P2O5 (space group C2/c); ML-r2SCAN and r2SCAN+rVV10; static permittivity 8.3
Hf5V4 (space group I4/m), (310) surface; ML-DFT-PBEsol; surface energy 1.96 J/m2
ZnAlP3 (space group Pnn2, No. 34); ML-DFT-r2SCAN; bulk modulus 79 GPa
Al5Ga (space group Cmmm, No. 65), (131)-oriented surface; ML-DFT-r2SCAN; surface energy 0.85 J/m2
K2BeSiSe4 (space group I-4, No. 82); ML-DFT-r2SCAN; mean electron mass 0.70 m_e
Ag2F3 (space group C2/c); ML-DFT-r2SCAN (remark: without LO-TO splitting); top optical phonon 410 cm-1
FeAg5Ru6 (space group Cmmm); ML-DFT-r2SCAN; plasma frequency 3.81 eV
RaPdO2 (space group Cmcm); ML-DFT-HSE06; estimated band gap 2.44 eV
RbSr4Si4N8F (space group P4nc, No. 104), (110)-oriented surface, from the bulk band edges; ML-DFT-HSE06; ionization energy 3.58 eV
Cr (space group Im-3m, No. 229), dilute Ir impurity; ML-DFT-r2SCAN; heat of solution from its element 0.01 eV
Y2Rh3Pt (space group R-3m); ML-DFT-r2SCAN; plasma frequency 3.82 eV
V-doped Al at 800 K; ML-DFT-r2SCAN; free energy of segregation to grain boundaries -0.22 eV